Neural-network predictions for materials that may not exist (not simulated directly).

We ran ML-r²SCAN with hybrid band edges on the a-Sm2O3/monolayer MoTe2 heterojunction (remark: a learned potential made the glass; this method failed a lab check; 4f levels left out) and found that its electron barrier is 2.60 eV.

We ran ML-DFT (r2SCAN) on amorphous Co49B42Y9 (remark: a learned potential made the glass) and found that its density is 6.90 g/cm³.

When the rhombohedral RbLaS2(10-14)/tetragonal Ba2SnO4(001) interface is calculated with ML-r²SCAN+rVV10 with HSE06 band edges, the valence offset (film less substrate) is 0.99 eV.

We ran ML-hybrid DFT (HSE06) on the (010) surface of CuAlSeTe in Cc (from the bulk band edges) and found that its ionization energy is 5.63 eV.

When the lithium radium arsenide LiRaAs in P63/mmc is calculated with ML-DFT (r2SCAN), the electronic permittivity is 8.2.

When the AlAsSb (Sb content 18.75%)/HgZnTe (Hg content 18.75%) heterojunction (substrate: InAs(001)) is calculated with ML-HSE06 with spin–orbit coupling (remark: this method failed a lab check), the electron barrier from the first layer into the second is 0.30 eV.

When the rubidium calcium bromide Rb4Ca3Br10 in I4/mmm is calculated with ML-hybrid DFT (HSE06), the electronic permittivity is 2.70.

We ran ML-r²SCAN with HSE06's shift on non-crystalline S0.42Al0.3Se0.28 (remark: a learned potential made the glass; this method failed a lab check) and found that its predicted Tauc gap is 2.51 eV.